Surrogate-model predictions for possibly hypothetical materials

ML-DFT-PBEsol gives NbPt4Ag3 (space group Pnma) a modulus of rigidity of 64 GPa.
ML-DFT (r2SCAN) predicts that In2 Sn1 Te1 (space group I-42d) has a modulus of rigidity of 17 GPa.
ML-DFT (r2SCAN) predicts that Ba4SrTiTa2O12 (space group R-3m) has a modulus of rigidity of 70 GPa.
ML-DFT (r2SCAN) predicts that Mg2 Mo3 Ni1 S8 (space group R-3m) has a modulus of rigidity of 35 GPa.
ML-r²SCAN+rVV10 predicts that Ag2 Au6 Cu1 K4 Rb2 (space group Pmma) has a modulus of rigidity of 15 GPa.
ML-DFT (r2SCAN) gives Be1 Cu2 Ni1 (space group Fm-3m) a modulus of rigidity of 60 GPa.
ML-DFT (r2SCAN) predicts that RaCaPd2O6 (space group P-31m) has a modulus of rigidity of 34 GPa.
ML-r²SCAN+rVV10 gives Ba2GaSbO6 (space group Fm-3m) a modulus of rigidity of 99 GPa.
ML-DFT (r2SCAN) gives Ge1 Hg1 Y1 (space group P6_3mc) a modulus of rigidity of 36 GPa.
ML-DFT (r2SCAN) predicts that Mn3Te4 (space group C2/m) has a modulus of rigidity of 19 GPa.
ML-DFT (r2SCAN) predicts that Ca2 Cr3 Ir6 Pt4 (space group P2_1/c) has a modulus of rigidity of 91 GPa.
ML-DFT (r2SCAN) predicts that Pd8 Sn1 (space group I4/mmm) has a modulus of rigidity of 44 GPa.
ML-DFT-PBEsol gives Ba4 In2 Ir5 O13 (space group P2) a modulus of rigidity of 47 GPa.
ML-DFT (r2SCAN) predicts that Na1 O48 Rh8 Sr7 Te8 (space group C2) has a modulus of rigidity of 43 GPa.
ML-r²SCAN+rVV10 predicts that O4 Pt1 S4 Sn3 (space group R-3m) has a modulus of rigidity of 33 GPa.
ML-r²SCAN+U predicts that Mo1 Ni1 O9 V2 (space group C2/m) has a modulus of rigidity of 43 GPa.
ML-DFT (r2SCAN) predicts that Au4 Cu2 In3 Na1 Rb2 (space group R-3m) has a modulus of rigidity of 14 GPa.
ML-r²SCAN+rVV10 predicts that LiCl (lithium chloride) (space group P6_3/mmc) has a modulus of rigidity of 21 GPa.
ML-DFT (r2SCAN) predicts that Al4 Hf1 La8 O24 Pr3 (space group P4/m) has a modulus of rigidity of 87 GPa.
ML-r²SCAN+rVV10 gives Na6 Pt1 S20 Sc6 Zr3 (space group C2/m) a modulus of rigidity of 25 GPa.
ML-DFT (r2SCAN) gives Al1 Li1 Pt2 (space group P2_1) a modulus of rigidity of 52 GPa.
ML-DFT (r2SCAN) gives Bi2 Ge1 Sb2 Si1 (space group Pbam) a modulus of rigidity of 12 GPa.
ML-DFT (r2SCAN) gives Cu2 Pt4 Sn3 Th2 (space group I-4m2) a modulus of rigidity of 37 GPa.
ML-r²SCAN+U predicts that Y3Ni2MnO3(PO4)3 (space group P-1) has a modulus of rigidity of 57 GPa.
ML-DFT-PBEsol predicts that Cu7 Hg8 O16 Pb1 (space group C2/m) has a modulus of rigidity of 17 GPa.
ML-DFT (r2SCAN) gives Al2 In1 Nb3 Ni2 Zn1 (space group Amm2) a modulus of rigidity of 81 GPa.
ML-DFT (r2SCAN) gives Cr1 Lu1 O12 V3 (space group R3c) a modulus of rigidity of 20 GPa.
ML-DFT (r2SCAN) predicts that Ga9 I4 Ni15 Zn4 (space group Im-3m) has a modulus of rigidity of 26 GPa.
ML-DFT (r2SCAN) predicts that KTi18Ga6C9O6 (space group P-31m) has a modulus of rigidity of 67 GPa.
ML-DFT (r2SCAN) predicts that ZnMn4Co8 (space group I4/mmm) has a modulus of rigidity of 86 GPa.
ML-DFT (r2SCAN) predicts that As4 Cu6 K1 Li4 Sr1 (space group P-1) has a modulus of rigidity of 29 GPa.
ML-r²SCAN+U predicts that Ca4IrTaO8 (space group Cmmm) has a modulus of rigidity of 61 GPa.